crystal	space group	case	method	remark	transition level above valence band (+1/0) [eV]
LaCuTeS	#14	fluorine replacing sulfur	ML-HSE06	further charges may be stable	1.05